# Properties predicted by machine learning for known or invented materials (not calculations)

With ML-r²SCAN+rVV10 with HSE06 band edges, we obtain for Ta(111) (Im$\bar{3}$m) on top of KAuO$_2$(001) (Pmmm) (remark: this method failed a lab check) a φ$_{Bn}$ of 1.87 eV. Calculations on Fd-3m YPt2(110) on Pnma YF3(010) with ML-r²SCAN+rVV10 with HSE06 band edges (remark: this method failed a lab check) yield a φ$_{Bn}$ of 3.29 eV. Calculations on Fd-3m YPt2(110) on P63cm YInO3(10-10) with ML-r²SCAN+rVV10 with HSE06 band edges (remark: this method failed a lab check) yield a φ$_{Bn}$ of 0.26 eV. With ML-r²SCAN+rVV10 with HSE06 band edges, we obtain for Zr$_3$AlN(001) (Cmcm) on top of NaAlF$_4$(010) (Cmcm) (remark: this method failed a lab check) a φ$_{Bn}$ of 1.52 eV. With ML-r²SCAN+rVV10 with HSE06 band edges, we obtain for Ta$_2$GaC(0001) (P6$_3$/mmc) on top of Zn$_2$SnO$_4$(001) (Imma) [spinel (100)] (remark: this method failed a lab check) a φ$_{Bn}$ of -0.10 eV. With ML-r²SCAN+rVV10 with HSE06 band edges, we obtain for SrGa$_4$(103) (I4/mmm) on top of AgI(110) (F$\bar{4}$3m) (remark: this method failed a lab check) a φ$_{Bn}$ of 0.83 eV. Calculations on C2/m CoGe(100) on Fm-3m CaS(100) with ML-r²SCAN+rVV10 with HSE06 band edges (remark: this method failed a lab check) yield a φ$_{Bn}$ of 1.23 eV. With ML-r²SCAN+rVV10 with HSE06 band edges, we obtain for Ti$_3$O(0001) (P$\bar{3}$1c) on top of AlN(10$\bar{1}$0) (P6$_3$mc) (remark: this method failed a lab check) a φ$_{Bn}$ of 2.38 eV. With ML-r²SCAN+rVV10 with HSE06 band edges, we obtain for Pm-3m TbZn(111) on R-3m YOF(0001) (remark: this method failed a lab check; 4f levels left out) a φ$_{Bn}$ of 1.32 eV. With ML-r²SCAN+rVV10 with HSE06 band edges, we obtain for Pd$_5$B$_2$(201) (C2/c) on top of CaSc$_2$O$_4$(100) (Pnma) (remark: this method failed a lab check) a φ$_{Bn}$ of 2.70 eV. Calculations on P63/mmc Cd(0001) on R-3m NaScO2(10-14), fit 2 with ML-r²SCAN+rVV10 with HSE06 band edges (remark: this method failed a lab check) yield a φ$_{Bn}$ of 2.58 eV. With ML-r²SCAN+rVV10 with HSE06 band edges, we obtain for Pm-3m TiTc(100) on R-3m AgScO2(01-12) (remark: this method failed a lab check) a φ$_{Bn}$ of 1.02 eV. Calculations on CoSn$_2$(101) (I4/mcm) on top of CuAlTe$_2$(001) (I$\bar{4}$2d) with ML-r²SCAN+rVV10 with HSE06 band edges (remark: this method failed a lab check) yield a φ$_{Bn}$ of 1.54 eV. With ML-r²SCAN+rVV10 with HSE06 band edges, we obtain for TaSi$_2$(10$\bar{1}$1) (P6$_4$22) on top of Nb$_2$O$_5$(100) (C2/c) (remark: this method failed a lab check) a φ$_{Bn}$ of 0.33 eV. With ML-r²SCAN+rVV10 with HSE06 band edges, we obtain for Pr(0001) (P6$_3$/mmc) on top of CdAs$_2$(100) (I4$_1$22) (remark: this method failed a lab check; 4f levels left out) a φ$_{Bn}$ of 0.01 eV. With ML-r²SCAN+rVV10 with HSE06 band edges, we obtain for PrCd(100) (Pm$\bar{3}$m) on top of BeSe(110) (F$\bar{4}$3m) (remark: this method failed a lab check; 4f levels left out) a φ$_{Bn}$ of 0.95 eV.